Estimated by a model fitted to DFT

monoclinic HfO2 [P21/c], N on O's site next to P on O's site
functional: estimated hybrid DFT (HSE06)
pairing energy (positive if bound) for (N<sub>O</sub>-P<sub>O</sub>)<sup>••••</sup> formed from N<sub>O</sub>′ + P<sub>O</sub><sup>•••••</sup>: 3.17 eV